Machine-learning estimates, not calculations

Task: estimate the estimated HSE06 result for the nearest-neighbour pair of a single Nb atom replacing Ga and Nb on the Ga sublattice in β-Ga2O3 (remark: shallow levels aren't counted).
Answer: +1/0 transition level relative to the CBM (downward) 0.56 eV